Machine-learning estimates, not calculations

According to ML-predicted r2SCAN+rVV10, La2BiO2(103) with a ScGe2(010) overlayer has an interface separation energy of 1.43 J/m^2.
At the ML-predicted r2SCAN+rVV10 level, BaNb4O6(001) with a NiAl(110) overlayer shows an interface separation energy of 1.56 J/m^2.
According to ML-predicted r2SCAN+rVV10, fcc Co(100) with a Ni3Sn4(100) overlayer has an interface separation energy of 3.18 J/m^2.
According to ML-predicted r2SCAN+rVV10, Cu2SnTe3(101) with a NiSb(0001) overlayer has an interface separation energy of 2.11 J/m^2.
At the ML-predicted r2SCAN+rVV10 level, Fm-3m VN(100) on Pm-3n V3Sn(111) shows an interface separation energy of 3.19 J/m^2.
At the ML-predicted r2SCAN+rVV10 level, Fm-3m Pd(100) on I4/mmm Ba2PbO4(001) (remark: this method failed a lab check: work of separation) shows an interface separation energy of 1.15 J/m^2.
According to ML-predicted r2SCAN+rVV10, Ba2Bi2O5(100) with a ZrH2(101) overlayer (remark: this method failed a lab check: work of separation) has an interface separation energy of 1.04 J/m^2.
At the ML-predicted r2SCAN+rVV10 level, Cu(111) bonded to Mo2C(110) (remark: this method has passed no lab check, and failed one on pairs that react) shows a work of interfacial separation per unit area of 3.34 J/m^2.
According to ML-predicted r2SCAN+rVV10, F-43m SiC(110) on C2/c ZnSiO3(110) has an interface separation energy of 2.26 J/m^2.
At the ML-predicted r2SCAN+rVV10 level, Fm-3m Au(111) on P6/mmm TiB2(10-12) shows an interface separation energy of 3.19 J/m^2.
At the ML-predicted r2SCAN+rVV10 level, P-4m2 AlInP2(112) [zincblende (110)] on Pnma BaH2(100) shows an interface separation energy of 1.24 J/m^2.
At the ML-predicted r2SCAN+rVV10 level, V2GaC(0001) with a B13C2(0001) overlayer shows an interface separation energy of 5.45 J/m^2.
At the ML-predicted r2SCAN+rVV10 level, MgSc2S4(100) with a TmTl(100) overlayer (remark: this method failed a lab check: work of separation) shows an interface separation energy of 2.07 J/m^2.
At the ML-predicted r2SCAN+rVV10 level, Pm-3n Mo3Si(110) on Fm-3m LiI(110) (remark: this method failed a lab check: work of separation) shows an interface separation energy of 1.01 J/m^2.
At the ML-predicted r2SCAN+rVV10 level, K(110) bonded to CdF2(111) (remark: this method failed a lab check: a work of adhesion's change between two substrates) shows a work of interfacial separation per unit area of 1.59 J/m^2.
According to ML-predicted r2SCAN+rVV10, K2PdCl4(111) with a Li2Te(111) overlayer has an interface separation energy of 0.3 J/m^2.
At the ML-predicted r2SCAN+rVV10 level, SbI3(0001) with a Sb2TeSe2(0001) overlayer shows an interface separation energy of 0.27 J/m^2.
At the ML-predicted r2SCAN+rVV10 level, Cu2HgSiSe4(010) with a Nb4O5(101) overlayer (remark: this method failed a lab check: work of separation) shows an interface separation energy of 1.37 J/m^2.
According to ML-predicted r2SCAN+rVV10, MgB9N(10-11) with a RuO2(101) overlayer (remark: this method failed a lab check: work of separation) has an interface separation energy of 3.25 J/m^2.
At the ML-predicted r2SCAN+rVV10 level, C2/m Ti8Se3(20-1) on P63/mmc Be(10-11) shows an interface separation energy of 3.62 J/m^2.
At the ML-predicted r2SCAN+rVV10 level, Cu(111) with a Co2B(110) overlayer shows an interface separation energy of 3.92 J/m^2.
At the ML-predicted r2SCAN+rVV10 level, Ca4Sb2O(001) with a ZrGeO4(001) overlayer shows an interface separation energy of 0.79 J/m^2.
According to ML-predicted r2SCAN+rVV10, YAg(110) with a Ta2N(10-10) overlayer has an interface separation energy of 2.78 J/m^2.
According to ML-predicted r2SCAN+rVV10, Cu2GeTe3(010) with a bcc W(110) overlayer has an interface separation energy of 2.35 J/m^2.